Properties predicted by machine learning for materials that may not exist:

With ML-r²SCAN, we obtain for Ba3(ScO3)(PO4) [Cm] (remark: without LO-TO splitting) a highest optical phonon frequency at Γ of 998 1/cm.
Calculations on In3Al2As5 [C2] with ML-HSEsol (remark: without LO-TO splitting) yield a highest optical phonon frequency at Γ of 360 1/cm.
Calculations on TlLaO3 [P63cm] with ML-r²SCAN (remark: without LO-TO splitting) yield a highest optical phonon frequency at Γ of 571 1/cm.
With ML-r²SCAN+U, we obtain for TiO(SeO3) [P21/c] (remark: without LO-TO splitting) a highest optical phonon frequency at Γ of 911 1/cm.